Rough figures, taken from calculations and perturbed at random

Crystal & Symmetry & System & Method & Remark & Binding energy (positive if they attract) (In_Hf(0) + Lu_Hf(0) → In_Hf–Lu_Hf(0)) [eV] \\
\hline
monoclinic HfO2 & P21/c & In on Hf's site next to Lu on Hf's site & approximate HSE06 hybrid DFT & the host may rearrange around In_Hf–Lu_Hf(0) & 1.05 \\